Estimates, from a fitted model

Columns: ML-estimated bandgap [electron volts]; ML-estimated thermal conductivity λ [W/(m K)]; ML-estimated energy of formation [eV/atom]
Cs3Yb0.94La0.06S3O12 (R3c), 3.5 1.49 -2.23
RbNa3Tb2Te5, 1.7 0.82 -1.38
CsPbI2.42Br0.58 (Pnma), 2.0 0.234 -1.14
Mn0.76Zn0.24Ga2O4, 3.6 5.9 -2.21
Cd12Si17(B4O29)2, 5.4 2.95 -2.62
Ca0.75Sr0.25PbF6, 4.8 1.62 -2.84
Na3AlAs2, 1.4 1.67 -0.63
Cu6PBrSe5, 1.7 0.79 -0.27
Cr2S4Sn (Fd-3m), 1.0 1.90 -0.76
P4Br2O5, 4.2 2.43 -1.32
CsCuI3 (C222_1), 1.6 0.373 -0.90
Sn2Bi2S5, 0.9 0.89 -0.44
Y0.55Ho0.45VO4, 3.6 7.0 -3.18
AsRhSe3, 1.0 3.41 -0.37
MgCd2Hg1.7Zn0.3Te5, 1.1 0.66 -0.48
Cd0.03In0.97Te0.01As0.99, 0.50 10.8 -0.28
TbBrO, 5.3 3.14 -3.27
KBaAsS4, 2.9 1.14 -1.21
CuIn0.54Al0.46Se2, 1.6 2.60 -0.64
Na2Nd2Hf3S10, 1.9 1.33 -1.94
Ba4Ga2Se5Te2, 1.9 0.71 -1.69
Cu3NbS3.5Se0.5, 2.5 2.84 -0.70
AgN0.5As1.5, 1.0 0.90 0.14
YB0.87P1.13ClO4, 6.0 3.58 -2.82